Estimates, from a fitted model

# ML-estimated room-temperature thermal conductivity [W/(m K)]; ML-estimated average atomic volume [Å^3]
NaBr<sub>0.3</sub>Cl<sub>0.7</sub>, 2.97, 24
Ge<sub>2</sub>H<sub>6</sub>Se, 3.99, 15.3
Ga<sub>1.95</sub>Cu<sub>0.09</sub>S<sub>2.91</sub>, 2.77, 21
LiCs<sub>2</sub>InBr<sub>6</sub>, 0.463, 33
Co<sub>3</sub>Fe<sub>5</sub>O<sub>12</sub>, 8.2, 10.0
ErSn₁.₆Ge₀.₄, 18.0, 24
NaBr<sub>0.9</sub>I<sub>0.1</sub>, 1.54, 28
Ta<sub>2</sub>ZnS<sub>6</sub>, 3.50, 21
Tb<sub>2</sub>Se<sub>3</sub>, 1.36, 25
KLu(CrO4)2 (C2/c), 3.08, 14.7
Sm2MoO6, 2.42, 13.5
Ca<sub>3</sub>W<sub>2</sub>N<sub>6</sub>, 6.4, 14.5
MgSiN<sub>2</sub>Yb<sub>0.008</sub>Gd<sub>0.012</sub>O<sub>0.03</sub> (Pna2<sub>1</sub>, #33), 17.5, 10.8
Ru<sub>0.04</sub>Sb<sub>1.96</sub>O<sub>3</sub>, 2.25, 16.6
Mg<sub>2</sub>Ge<sub>0.09</sub>Si<sub>0.91</sub>, 4.82, 21
Au<sub>2</sub>S<sub>4</sub>O<sub>11</sub>, 2.59, 15.3